Approximate values from a learned model for real and hypothetical materials.

Q: What does ML-HSE give for P_S in Ba2Ta2S7 in C2/m, No. 12 (remark: further charges may be stable)?
A: The (0/+) donor level above the valence band is 1.10 eV.

Task: estimate the ML-r2SCAN+rVV10 with HSE06 band edges result for P_Al in GaAl4P5 in Imm2, No. 44 (remark: further charges may be stable).
Answer: (-/0) acceptor level above the valence band 2.22 eV

Q: What does ML-r²SCAN give for the CaYAgSe2S(001) surface in Cmcm, No. 63 (from the bulk band edges)?
A: The ionization potential is 5.19 eV.

Q: What does an ML model of a dielectric-dependent hybrid + SOC give for the junction between PbZr0.25Ti0.75O3 and YScO3, pseudomorphic on LaGa0.5Sc0.5O3(001) (remark: this method failed a lab check)?
A: The conduction-band edge of YScO3 above that of PbZr0.25Ti0.75O3 is 3.25 eV.

Task: estimate the ML-GGA-PBEsol result for Ti2SbSe2 in R-3m, No. 166.
Answer: shear elastic modulus 21.3 GPa

Q: What does ML-r2SCAN+rVV10 with HSE06 band edges give for H_i in CdS in P63mc, No. 186 (under the most favorable growth conditions for the defect) (remark: further charges may be stable)?
A: The defect formation energy E^f for a mid-gap Fermi level is 1.29 eV.

Q: What does ML-r2SCAN+rVV10 give for C3H7O2N in P-1, No. 2?
A: The estimated band gap is 5.66 eV.

Q: What does ML-HSE give for the NaCuS5(010) surface in Ibam, No. 72 (from the bulk band edges)?
A: The ionization potential is 5.73 eV.